Ag2Au2In (space group C2/c) | ML-DFT-r2SCAN | formation energy -0.11 eV per atom
Hf3TaIn2 (space group P4/mmm) | ML-DFT-r2SCAN | formation energy -0.15 eV per atom